Surrogate-model predictions

Task: estimate the estimated HSE06 result for the nearest-neighbour configuration of S occupying one Ge site and one Be atom in an interstitial position in Ge-I (remark: shallow levels aren't counted).
Answer: transition level below conduction band (+2/0) 0.4 eV

Q: What does ML-predicted HSE06 give for Sc on Ge's site next to interstitial Na in rutile GeO2?
A: The binding energy for all-neutral constituents is 3.84 eV.

Task: estimate the surrogate HSE06 result for S replacing an O atom beside Ba in place of one Ga atom in beta-Ga2O3 (space group C2/m).
Answer: reaction energy gain for Ba_Ga(-1) + S_O(+2) → Ba_Ga–S_O(+1) 1.44 eV

Q: What does ML-predicted r2SCAN give for Sc_Zn bound to a nearest-neighbour Zn vacancy in charge state -1 in zinc-blende ZnTe?
A: The migration barrier is 1.35 eV.